Estimated by a model fitted to DFT

Pm-3m MgPd(110) on C2 Ni5Ge3(100)
functional: surrogate r²SCAN+rVV10
work per unit area to separate the interface into two free surfaces: 2.75 J m-2

cubic HoMg(100)/trigonal hafnium diselenide (0001) stack
functional: surrogate r²SCAN+rVV10
remark: this method failed a lab check: work of separation
work per unit area to separate the interface into two free surfaces: 1.8 J m-2

Pm-3m NdCd(100) on Fm-3m CoSi2(110)
functional: surrogate r²SCAN+rVV10
work per unit area to separate the interface into two free surfaces: 3.22 J m-2

tetragonal Ba<sub>2</sub>Nb<sub>5</sub>O<sub>9</sub>(001)/silicon carbide (110) (F-43m) stack
functional: surrogate r²SCAN+rVV10
remark: this method failed a lab check: work of separation
work per unit area to separate the interface into two free surfaces: 2.01 J m-2

vanadium(110) coating on delafossite-structured PtCoO<sub>2</sub>(01−12)
functional: surrogate r²SCAN+rVV10
remark: this method has passed no lab check, and failed one on pairs that react
reversible work per unit area to separate the interface into two free surfaces: 4.57 J m-2

hexagonal tantalum disulfide (0001)/trigonal germanium dioxide (10-10) stack
functional: surrogate r²SCAN+rVV10
remark: this method failed a lab check: work of separation
work per unit area to separate the interface into two free surfaces: 0.56 J m-2

P63/mmc PdTe(0001) on Pm-3m LuPd(110)
functional: surrogate r²SCAN+rVV10
work per unit area to separate the interface into two free surfaces: 2.66 J m-2

tetragonal yttrium disilicide (103)/cubic HoMg(100) stack
functional: surrogate r²SCAN+rVV10
work per unit area to separate the interface into two free surfaces: 2.48 J m-2

C2/m CuAl(11-2) on I4/mmm In(001)
functional: surrogate r²SCAN+rVV10
work per unit area to separate the interface into two free surfaces: 1.69 J m-2

cubic LaRu<sub>2</sub>(111)/trigonal tantalum hemicarbide (0001) stack
functional: surrogate r²SCAN+rVV10
work per unit area to separate the interface into two free surfaces: 3.29 J m-2

cubic nickel disilicide (111)/cubic beryllium selenide (110) stack
functional: surrogate r²SCAN+rVV10
remark: this method failed a lab check: work of separation
work per unit area to separate the interface into two free surfaces: 0.46 J m-2

cubic HfW<sub>2</sub>(100)/hexagonal thallium(10-10) stack
functional: surrogate r²SCAN+rVV10
work per unit area to separate the interface into two free surfaces: 2.59 J m-2

tetragonal tungsten disilicide (001)/tetragonal iron(II) fluoride (001) stack
functional: surrogate r²SCAN+rVV10
remark: this method failed a lab check: work of separation
work per unit area to separate the interface into two free surfaces: 1.6 J m-2

Pnma Ni2Si(100) on I-42d CuAlSe2(101)
functional: surrogate r²SCAN+rVV10
remark: this method failed a lab check: work of separation
work per unit area to separate the interface into two free surfaces: 1.65 J m-2

Fm-3m LaH2(111) on P4/mbm Nb3B2(111)
functional: surrogate r²SCAN+rVV10
work per unit area to separate the interface into two free surfaces: 2.42 J m-2

orthorhombic nickel monosilicide (111)/rhombohedral antimony(0001) stack
functional: surrogate r²SCAN+rVV10
work per unit area to separate the interface into two free surfaces: 1.44 J m-2